Machine-learning estimates, not calculations

formula & theory & remark & separation work [J/m²] \\
\hline
hafnium diboride (10$\bar{1}$1) (P6/mmm)/tungsten diselenide (0001) (P6$_{3}$/mmc) stack & ML-r2SCAN+rVV10 & this method failed a lab check: work of separation & 0.8 \\
iron platinum (100) (P4/mmm)/LaRh$_{2}$(111) (Fd$\bar{3}$m) stack & ML-r2SCAN+rVV10 & - & 3.1 \\
Zr$_{3}$Al$_{3}$C$_{5}$(0001) (P6$_{3}$/mmc)/neodymium oxysulfide (0001) (P$\bar{3}$m1) stack & ML-r2SCAN+rVV10 & this method failed a lab check: work of separation & 1.6 \\
tungsten(110) (Im$\bar{3}$m)/lithium telluride (110) (Fm$\bar{3}$m) stack & ML-r2SCAN+rVV10 & this method failed a lab check: work of separation & 1.4 \\